| compound | space group | system | functional | remark | ionization potential [eV] |
|---|---|---|---|---|---|
| SnSb2Te4 | R-3m | (0001) facet, from the bulk band edges | ML-r2SCAN+rVV10 | - | 4.61 |
| Ba3Ti3P6S8O16 | C2 | (11-1) facet, from the bulk band edges | ML-r2SCAN | - | 6.54 |
| Ba5RaO6 | C2/m | (010) facet, from the bulk band edges | ML-r2SCAN | - | 2.93 |
| NdTaO4 | C2/c | (001) facet, from the bulk band edges | ML-r2SCAN | 4f levels left out | 7.26 |
| Ga2TeF10 | P-1 | (100) facet, from the bulk band edges | ML-r2SCAN+U+rVV10 | - | 9.46 |
| BaGd2PdO5 | P4/mbm | (201) facet, from the bulk band edges | ML-HSE06 | - | 5.36 |
| Ca2Sc2O5 | Cmcm | (001) facet, from the bulk band edges | ML-HSE06 | - | 5.78 |
| Li13ZrV6Sb5Te6 | P1 | (321) facet, from the bulk band edges | ML-r2SCAN | - | 3.70 |
| Y2VCo3Cu3O13 | Cm | (010) facet, from the bulk band edges | ML-r2SCAN+U | - | 5.87 |
| C12H8Cl2N4Pd | P2_1/c | (011) facet, from the bulk band edges | ML-HSE06 | - | 6.87 |
| Cd2SbAs | P212121 | (110) surface, from the bulk band edges | ML-r2SCAN+rVV10 | - | 4.65 |
| Ba3ZnPtO6 | R-3c | (10-11) facet, from the bulk band edges | ML-r2SCAN | - | 3.87 |